Compound & Functional & Remark & W_sep (unrelaxed) [J m⁻²] \\
\hline
Zn3Ba on an a-HfSiO4 substrate & ML-r2SCAN & a learned potential made the glass & 1.60 \\